Rough figures, taken from calculations and perturbed at random

Compound	Space group	System	Theory	Remark	Result
TiO2	I41/amd	Cl migration by the interstitial mechanism, anatase, charge -1	approximate r2SCAN	-	long-range migration barrier (within the (0 0 1) plane) 0.42 eV
Y2O3	-	Cu(i) carrying total charge +1, bixbyite	approximate r2SCAN	The test that the top is a first-order saddle didn't settle	migration barrier (in all three dimensions) 0.98 eV
wurtzite AlN	-	S at a site normally held by N next to Hf substituting for Al	approximate HSE06	-	binding energy of the neutral pair 0.32 eV
cubic BAs	F-43m	nearest-neighbor pair of a H_i interstitial and a vacant B site	approximate HSE06	-	binding energy (positive if they attract) (v_B(-1) + H_i(-1) → v_B–H_i(-2)) 2.76 eV
wurtzite GaN	P63mc	nearest-neighbour configuration of an interstitial Ga atom and one Fe atom in place of a host Ga atom	approximate HSE06	Fe_Ga–Ga_i(+3) has rearranged away from the named sites	equilibrium binding energy at the valence band's top 1.56 eV
SiC	F-43m	Ge_Si with a neighbouring V_Si carrying total charge -1, 3C, unpaired electrons: 3	approximate r2SCAN	If the spin changes on the way, to 1 unpaired electrons, the barrier in r2SCAN could be as low as 3.52 eV; If the spin changes on the way, to 1 unpaired electrons, the barrier in HSE06 could be as low as 3.47 eV	rate-limiting migration barrier (in all three dimensions) 4.23 eV
HfO2	-	interstitially diffusing Si in the +4 charge state, monoclinic	approximate r2SCAN	-	kinetic barrier to long-range diffusion (within the (1 0 0) plane) 2.74 eV
α-quartz SiO2	P3221	H at an interstitial site and substitutional Ga on the Si site on neighbouring sites	approximate HSE06	-	fixed-charge binding energy (q = 0) 1.99 eV
α-Al2O3	-	N on O's site next to interstitial Cu	approximate HSE06	-	position of the +2/+1 level above the VBM 1.48 eV
germanium	-	N on Ge's site next to P on Ge's site	approximate HSE06	-	binding energy (Fermi level at mid-gap) 1.52 eV
β-Ga2O3	-	nearest-neighbor pair of an extra, interstitial O atom and In on the Ga site	approximate HSE06	-	binding energy for In_Ga(0) + O_i(-2) → In_Ga–O_i(-2) 0.16 eV
monoclinic ZrO2	P21/c	C replacing an O atom paired with a Hf atom occupying a Zr site	approximate HSE06	the host may rearrange around C_O(+4)	pair binding energy at total charge +4 -0.13 eV
WS2	P63/mmc	migration of interstitial boron, bulk 2H, charge -1	approximate r2SCAN	-	migration barrier (within the (0 0 1) plane) 1.52 eV